Calculated results with some random noise added

Q: What does approximate r²SCAN give for Be migration by the interstitial mechanism in ZnTe in F-43m (zinc-blende, charge +2)?
A: The migration barrier for 3D diffusion is 0.74 eV.